NaTiVO5 (C2/c)
functional: ML-r²SCAN+U
v_m: 3.98 km/s

rhombohedral In₅Cl₉(101̄1) with a fcc Al(111) overlayer
functional: ML-r²SCAN+rVV10
interface dipole (ID): -0.43 eV

Mg4Cu3Ni9Ge2 (Pmmm)
functional: ML-r²SCAN
L*: 81.1

hexagonal CaLaPd₄Sn₂ (P6̄m2)
functional: ML-r²SCAN
interband part of Im ε(ω) at a photon energy of 3 eV: 8.5

Ta-ended tungsten carbide-structured TaN(101̄2) with a Pt(001) overlayer
functional: ML-r²SCAN+rVV10
remark: this method failed a lab check
wetting angle θ: 3 deg

Ba4Sr4SiGe5 (P4/mmm)
functional: ML-r²SCAN
electrical resistivity times electron MFP: 160 ×10⁻¹⁶ Ω m²

monoclinic Cs₃KSm₈Ta₃NbO₂₄ (C2/m)
functional: ML-r²SCAN
maximum phonon frequency: 850 cm-1

trigonal Li₂Pt(OH)₆ (lithium hexahydroxoplatinate(IV)) (P3̄)
functional: ML-HSE06
estimated band gap including spin-orbit coupling: 4.38 eV